Learned estimates of DFT results for real and hypothetical materials

Calculations on the InₓGa₁₋ₓP (x = 0.1875)–InₓAl₁₋ₓP (x = 0.1875) heterointerface grown on GaAs(001) with ML-HSE06 + spin-orbit coupling (remark: this method failed a lab check) yield an electron barrier from the first layer into the second of -0.32 eV.
Calculations on the In₀.₁₂₅Al₀.₀₆₂₅Ga₀.₈₁₂₅As–GaAs₁₋ₓPₓ (x = 0.6875) heterointerface grown on AlAs₀.₇₅P₀.₂₅(001) with ML-HSE06 + spin-orbit coupling (remark: this method failed a lab check) yield an electron barrier from the first layer into the second of 0.28 eV.
With ML-HSE06 + spin-orbit coupling, we obtain for the AlₓGa₁₋ₓP (x = 0.375)–InₓGa₁₋ₓAs (x = 0.9375) heterointerface grown on InP(001) (remark: this method failed a lab check) an electron barrier from the first layer into the second of -0.55 eV.
Calculations on In0.6875Al0.3125P/In0.25Al0.75As on GaSb(110) with ML-HSE06 + spin-orbit coupling (remark: this method failed a lab check) yield an electron barrier from the first layer into the second of 0.20 eV.
With ML-HSE06 + spin-orbit coupling, we obtain for the GaAs₁₋ₓSbₓ (x = 0.4375)–GaAs₁₋ₓPₓ (x = 0.1875) heterointerface grown on InP(110) (remark: this method failed a lab check) an electron barrier from the first layer into the second of -0.30 eV.
With ML-HSE06 + spin-orbit coupling, we obtain for the GaAs₁₋ₓSbₓ (x = 0.75)–zinc telluride heterointerface grown on InP(001) (remark: this method failed a lab check) an electron barrier from the first layer into the second of 0.71 eV.
With ML-HSE06 + spin-orbit coupling, we obtain for the GaAs₁₋ₓSbₓ (x = 0.875)–AlAs₁₋ₓPₓ (x = 0.4375) heterointerface grown on GaAs₀.₁₈₇₅P₀.₈₁₂₅(001) (remark: this method failed a lab check) an electron barrier from the first layer into the second of -0.14 eV.
With ML-HSE06 + spin-orbit coupling, we obtain for In0.375Ga0.625As/In0.6875Al0.3125P on GaAs(001) (remark: this method failed a lab check) an electron barrier from the first layer into the second of 0.62 eV.
Calculations on In0.3125Ga0.6875As/Al0.125Ga0.875As0.875Sb0.125 on In0.25Ga0.75As(001) with ML-HSE06 + spin-orbit coupling (remark: this method failed a lab check) yield an electron barrier from the first layer into the second of 0.33 eV.
Calculations on the AlₓGa₁₋ₓP (x = 0.875)–gallium arsenide heterointerface grown on Al₀.₉₃₇₅Ga₀.₀₆₂₅As₀.₃₁₂₅P₀.₆₈₇₅(001) with ML-HSE06 + spin-orbit coupling (remark: this method failed a lab check) yield an electron barrier from the first layer into the second of 0.41 eV.
Calculations on the InₓAl₁₋ₓP (x = 0.5)–InₓGa₁₋ₓP (x = 0.125) heterointerface grown on GaAs(001) with ML-HSE06 + spin-orbit coupling (remark: this method failed a lab check) yield an electron barrier from the first layer into the second of 0.00 eV.
With ML-HSE06 + spin-orbit coupling, we obtain for the HgₓCd₁₋ₓS (x = 0.5625)–InₓGa₁₋ₓAs (x = 0.8125) heterointerface grown on In₀.₃Ga₀.₇As(001) (remark: this method failed a lab check) an electron barrier from the first layer into the second of 0.38 eV.
Calculations on the indium phosphide–AlₓGa₁₋ₓP (x = 0.1875) heterointerface grown on GaP(001) with ML-HSE06 + spin-orbit coupling (remark: this method failed a lab check) yield an electron barrier from the first layer into the second of 0.44 eV.
Calculations on In0.4375Ga0.5625P/Ge on Si(001) with ML-HSE06 + spin-orbit coupling (remark: this method failed a lab check) yield an electron barrier from the first layer into the second of -0.04 eV.
Calculations on CdSe/Hg0.25Cd0.625Mg0.125Te on CdTe(001) with ML-HSE06 + spin-orbit coupling (remark: this method failed a lab check) yield an electron barrier from the first layer into the second of 0.41 eV.
Calculations on the Zn₀.₃₁₂₅Cd₀.₆₈₇₅S₀.₂₅Se₀.₅₆₂₅Te₀.₁₈₇₅–InₓAl₁₋ₓAs (x = 0.8125) heterointerface grown on GaSb(001) with ML-HSE06 + spin-orbit coupling (remark: this method failed a lab check) yield an electron barrier from the first layer into the second of -0.24 eV.
Calculations on the InₓGa₁₋ₓSb (x = 0.4375)–InₓAl₁₋ₓSb (x = 0.0625) heterointerface grown on AlAs₀.₀₆₂₅Sb₀.₉₃₇₅(110) with ML-HSE06 + spin-orbit coupling (remark: this method failed a lab check) yield an electron barrier from the first layer into the second of 0.53 eV.
With ML-HSE06 + spin-orbit coupling, we obtain for the gallium arsenide–Hg₀.₃₁₂₅Zn₀.₆₈₇₅S₀.₁₂₅Se₀.₈₇₅ heterointerface grown on InP(001) (remark: this method failed a lab check) an electron barrier from the first layer into the second of -0.21 eV.
Calculations on the AlAs₁₋ₓSbₓ (x = 0.5625)–InₓGa₁₋ₓAs (x = 0.4375) heterointerface grown on In₀.₀₆₂₅Ga₀.₉₃₇₅As(001) with ML-HSE06 + spin-orbit coupling (remark: this method failed a lab check) yield an electron barrier from the first layer into the second of -0.43 eV.
With ML-HSE06 + spin-orbit coupling, we obtain for AlAs0.25Sb0.75/MgSe0.75Te0.25 on InP(001) (remark: this method failed a lab check) an electron barrier from the first layer into the second of -0.08 eV.
With ML-HSE06 + spin-orbit coupling, we obtain for the iridium–Si₁₋ₓGeₓ (x = 0.53125) heterointerface grown on Ge(001) (remark: this method failed a lab check) an electron barrier from the first layer into the second of -0.17 eV.
Calculations on the GaAs₁₋ₓPₓ (x = 0.1875)–Al₀.₃₁₂₅Ga₀.₆₈₇₅As₀.₄₃₇₅P₀.₅₆₂₅ heterointerface grown on InP(001) with ML-HSE06 + spin-orbit coupling (remark: this method failed a lab check) yield an electron barrier from the first layer into the second of 0.21 eV.
Calculations on the AlₓGa₁₋ₓP (x = 0.5)–aluminum phosphide heterointerface grown on GaP(001) with ML-HSE06 + spin-orbit coupling (remark: this method failed a lab check) yield an electron barrier from the first layer into the second of -0.31 eV.
With ML-HSE06 + spin-orbit coupling, we obtain for Al0.1875Ga0.8125As/Si on Ge(110) (remark: this method failed a lab check) an electron barrier from the first layer into the second of -0.52 eV.